Al4 Au3 Ir1 Sc2 in P-4m2 / ML-DFT-r2SCAN / elastic anisotropy (universal index) 0.49
Ag3 Ga15 Mn3 V2 W1 in P4/mmm / ML-DFT-r2SCAN / elastic stiffness constant C11 174 GPa